crystal; space group; method; result
Zn2AlSbSe2; #21; ML-r2SCAN+U and HSE06; high-frequency relative permittivity 7.4
YPd3 in contact with AlGaN2(0001); -; ML-r2SCAN; specific interfacial energy 1.2 J/m²